Machine-learning estimates, not calculations

zinc-blende ZnS [F-43m], Na on Zn's site next to Si on S's site by surrogate DFT-HSE06 → binding energy of the complex ((Na_{Zn}-Si_{S}) (q = +3) from Na_{Zn} (q = -1) + Si_{S} (q = +2) + 2 h⁺, positive means attraction) 2.29 eV
theta-Al2O3 [C2/m], Cu-F pair (Cu_{i}–F_{O}) by ML-estimated DFT-HSE06 → binding energy of the complex (n-type limit, EF = Ec, positive means attraction) 1.09 eV
monoclinic HfO2 [P21/c], Mn-In pair (Mn_{Hf}–In_{Hf}) by surrogate DFT-HSE06 → binding energy of the complex ((In_{Hf}-Mn_{Hf}) (q = 0) from In_{Hf} (q = -1) + Mn_{Hf} (q = +1), positive means attraction) 0.4 eV
zinc blende SiGe [F-43m], Pt-C pair (Pt_{Si}–C_{Si}), ordered alloy by ML-estimated DFT-HSE06 (remark: shallow levels aren't counted) → (+1/0) CTL above the VBM 0.1 eV
BAs [F-43m], diffusion of the Na_{B}-V_{B} complex, zinc-blende, 1+ charge state by ML-estimated DFT-r2SCAN → migration barrier 3.4 eV
rutile SnO2 [P42/mnm], Li-Ga pair (Li_{Sn}–Ga_{Sn}) by surrogate DFT-HSE06 → binding energy of the complex ((Ga_{Sn}-Li_{Sn}) (q = -1) from Ga_{Sn} (q = -1) + Li_{Sn} (q = 0), positive means attraction) 0.83 eV
InGaZnO4 [P2/m], Hf on In's site next to W on Ga's site, an ordered alloy by ML-predicted DFT-HSE06 → binding energy of the complex ((Hf_{In}-W_{Ga}) (q = +3) from Hf_{In} (q = +1) + W_{Ga} (q = +2), positive means attraction) -0.4 eV
Si-I, O-Fe pair (O_{i}–Fe_{i}) by ML-predicted DFT-HSE06 → binding energy of the complex (n-type limit, EF = Ec, positive means attraction) 0.43 eV
4H-SiC, Te-O pair (Te_{Si}–O_{C}) by ML-predicted DFT-HSE06 → binding energy of the complex (neutral defects, positive means attraction) 2.26 eV
Y2O3 [Ia-3], Pd diffusing interstitially, bixbyite, 1+ charge state by estimated DFT-r2SCAN → migration barrier 0.86 eV
zinc blende CdTe, P-F pair (P_{Te}–F_{Te}) by ML-DFT-HSE06 → binding energy of the complex ((F_{Te}-P_{Te}) (q = 0) from F_{Te} (q = +1) + P_{Te} (q = -1), positive means attraction) 0.44 eV
α-quartz GeO2, Mg-Hf pair (Mg_{Ge}–Hf_{Ge}) by surrogate DFT-HSE06 → binding energy of the complex (Fermi level at the host's own trapped hole's level, positive means attraction) 0.21 eV